{"formula": "CdCu14O8", "sg": "No. 15", "xc": "ML-r2SCAN+U", "modulus of rigidity (G) [GPa]": 7.0}
{"formula": "Mg4RhPd3", "sg": "No. 227", "xc": "ML-r²SCAN", "modulus of rigidity (G) [GPa]": 48.2}